## β-Ga2O3 (001)–RuGa interface
ML-r²SCAN with HSE06 band edges results
remark: this method failed a lab check
electron Schottky barrier: 0.8 eV

## AlN (10-10)–V3Ge interface
ML-r²SCAN with HSE06 band edges results
remark: this method failed a lab check
electron Schottky barrier: 2.5 eV

## Ge (100)–ScCo interface
ML-r²SCAN with HSE06 band edges results
remark: this method failed a lab check
electron Schottky barrier: 0.3 eV

## N-terminated diamond (100)–YS interface
ML-r²SCAN with HSE06 band edges results
remark: this method failed a lab check
electron Schottky barrier: 3.6 eV

## Si (100)–Nb2AlC interface, with Hf segregation
ML-r²SCAN with HSE06 band edges results
remark: this method failed a lab check
electron Schottky barrier: 0.3 eV

## Ni on Si(111), with segregated C
ML-r²SCAN with HSE06 band edges results
remark: this method failed a lab check
electron Schottky barrier: 0.6 eV

## GaAs (110)–Co2Si interface
ML-r²SCAN with HSE06 band edges results
remark: this method failed a lab check
electron Schottky barrier: 0.5 eV

## CdS (0001)–Ta5As4 interface
ML-r²SCAN with HSE06 band edges results
remark: this method failed a lab check
electron Schottky barrier: 0.0 eV